Q: What does ML-r²SCAN+rVV10 with HSE06 band edges give for a TaGe2(10-10) (P6222)/NaInSe2(10-11) (R-3m) Schottky contact (remark: this method failed a lab check)?
A: The n-type SBH is 0.10 eV.

Q: What does ML-r²SCAN give for SrPt2AuGe2 in R3m?
A: The incompressibility is 96 GPa.

Task: estimate the ML-r²SCAN+rVV10 result for CaCd2As2(0001) (P-3m1) on Cu2HgSiTe4(103) (I-42m) (remark: this method failed a lab check).
Answer: work of separation per unit area 0.65 J/m^2

Task: estimate the ML-r²SCAN+rVV10 result for amorphous Ag9As13S78 (at.%) (remark: a learned potential made the glass).
Answer: ρ 3.00 g cm⁻³

Q: What does ML-r²SCAN+rVV10 give for CdBe2Te3 in Fdd2?
A: The lattice contribution to the thermal conductivity at room temperature (directional average, single isotope per element, r2SCAN + BTE) is 6.8 W/m-K.

Task: estimate the ML-HSE06+SOC result for AlAs/InxAl1−xP (x = 0.75) on GaAs(110) (remark: this method failed a lab check).
Answer: valence band offset ΔEv (positive if lower in In0.75Al0.25P) -0.07 eV

Q: What does ML-HSE06 give for Sb substituting for Sn (Sb_{Sn}) in orthorhombic Ca2Sn (remark: further charges may be stable)?
A: The donor level (0/+) above Ev is 0.39 eV.

Q: What does ML-r²SCAN+rVV10 give for Ba2ZnAs2(010) (Ibam) on Ga(001) (Cmce) (remark: this method failed a lab check)?
A: The work of separation per unit area is 0.91 J/m^2.